Approximate values from a learned model for materials that may not exist.

Zr₄HfLi₄Se₁₀S₂ (space group P1̄, triclinic) / ML-r2SCAN and r2SCAN+rVV10 / total (electronic + ionic) dielectric constant 31.8
Re2BrCl7 (space group P2/c) / ML-r2SCAN+rVV10 / hole effective mass 11.1 m0